Values estimated by a neural network (not calculations):

Calculations on a Be monovacancy in MgZnBeS3 (Cc, monoclinic) with ML-r2SCAN+rVV10 with HSE06 band edges (remark: further charges may be stable) yield a transition level above valence band (+1/0) of 0.66 eV.

Calculations on CdNi2O3 (Immm) with ML-r2SCAN+U and HSE06 yield a static permittivity of 14.8.